Surrogate-model predictions

Q: What does ML-estimated HSE06 give for a complex of substitutional selenium on the oxygen sublattice and a V_Al vacancy in α-Al2O3 (remark: shallow levels aren't counted)?
A: The +3/+2 ionization level above the VBM is 1.18 eV.

Q: What does estimated HSE06 give for As in place of one Hf atom paired with a Ga_Hf substitution in Hf0.5Zr0.5O2 in hafnia's polar orthorhombic form, with Hf and Zr in alternate (001) planes (remark: shallow levels aren't counted)?
A: The thermodynamic charge transition level (0/-2) from the valence band is 3.59 eV.

Task: estimate the estimated HSE06 result for the Ge_Zn-H_i complex in zinc-blende ZnS (remark: shallow levels aren't counted).
Answer: +1/-1 thermodynamic level (from VBM) 2.51 eV

Q: What does ML-predicted HSE06 give for the B_Hf-Y_Hf complex in ferroelectric orthorhombic HfO2 (remark: shallow levels aren't counted)?
A: The transition level above valence band (-3/-4) is 5.64 eV.

Q: What does surrogate HSE06 give for C at a site normally held by In immediately neighbouring Ag on the In sublattice in bixbyite In2O3 (remark: shallow levels aren't counted)?
A: The ε(+1/0) above the valence band maximum is 0.97 eV.

Task: estimate the estimated HSE06 result for the Ag_Si-Te_O complex in Si2N2O (Cmc21) (remark: shallow levels aren't counted).
Answer: transition level above valence band (0/-1) 1.75 eV

Task: estimate the surrogate HSE06 result for a vacancy left by a missing N atom and one F atom in place of a host N atom side by side in hexagonal GaN (remark: shallow levels aren't counted).
Answer: 0/-1 charge-state transition energy above the VBM 3.15 eV

Task: estimate the ML-predicted HSE06 result for the N_O-Na_i complex in quartz-type GeO2 (remark: shallow levels aren't counted).
Answer: transition level above valence band (+2/+1) 0.36 eV